Approximate values: calculated results with some random noise added.

Within the approximate hybrid DFT (HSE06) approximation, the pairing energy for neutral defects (energy cost of separating the pair) for a vacancy of Ga next to a vacancy of N in wurtzite GaN (P63mc) takes the value about 4.44 eV.
If approximate hybrid DFT (HSE06) is used for Cd on In's site next to Zn on In's site in zinc-blende InP (F-43m) (remark: the host may rearrange around Cd_In–Zn_In(0)), the resulting pairing energy for neutral defects (energy cost of separating the pair) is -0.4 eV.
What does approximate hybrid DFT (HSE06) give for the pairing energy for neutral defects (energy cost of separating the pair) of Al on Ge's site next to Si on Ge's site in diamond-cubic Ge (Fd-3m)? -0.02 eV.
For the Pt-As pair (Pt_Si–As_Si) in diamond cubic elemental silicon (Fd3̄m, no. 227), approximate hybrid DFT (HSE06) gives the pairing energy for neutral defects (energy cost of separating the pair) as 1.18 eV.
Question: For C on Si's site next to Mg on Si's site in 4H-SiC (P63mc), what is the pairing energy for neutral defects (energy cost of separating the pair) in approximate hybrid DFT (HSE06)? Answer: about 0.11 eV.
